These calculated values have been blurred a little, so none is exact

CuAu-I ordered In0.5Ga0.5As, V_As–Te_As pair, chemically ordered alloy by approximate HSE06 -> pairing energy for neutral defects (energy cost of separating the pair) -0.51 eV
zinc-blende InP in F-43m, S on P's site next to a vacancy of In by approximate HSE06 (remark: S_P–v_In can rearrange into a lower defect; v_In can rearrange into a lower defect) -> pairing energy for (S_P-V_In)^0 from S_P^+ + V_In^- (energy cost of separating the pair) 1.63 eV